Surrogate-model predictions

Calculations on a Mg (10-10) [P6_3/mmc]/AgAlSe2 (103) [I-42d] junction with estimated r2SCAN+rVV10 (remark: this method failed a lab check: work of separation) yield a work of separation of 1.17 J/m².
Calculations on Fm-3m Yb(111) on P63/mmc Al5C3N(0001) with estimated r2SCAN+rVV10 (remark: this method failed a lab check: work of separation) yield a work of separation of 1.07 J/m².
Calculations on a WC (11-20) [P-6m2]/MgTi2O5 (001) [Cmcm] junction with estimated r2SCAN+rVV10 (remark: this method failed a lab check: work of separation) yield a work of separation of 2.57 J/m².
With estimated r2SCAN+rVV10, we obtain for a SrCuAs (10-10) [P6_3/mmc]/ZnAl2Te4 (100) [I-4] junction a work of separation of 0.6 J/m².
Calculations on Pm-3m RuAl(110) on Pm-3m YPd3(110) with estimated r2SCAN+rVV10 yield a work of separation of 3.87 J/m².
Calculations on a LiTl (110) [Pm-3m]/HfZrO4 (001) [P2_1] [ferroelectric hafnia (100)] junction with estimated r2SCAN+rVV10 (remark: this method failed a lab check: work of separation) yield a work of separation of 1.04 J/m².
Calculations on Cmcm YSi(010) on P63/mmc Er(0001) with estimated r2SCAN+rVV10 yield a work of separation of 1.97 J/m².
With estimated r2SCAN+rVV10, we obtain for a ScGe (111) [Cmcm]/CdS (10-10) [P6_3mc] junction (remark: this method failed a lab check: work of separation) a work of separation of 0.93 J/m².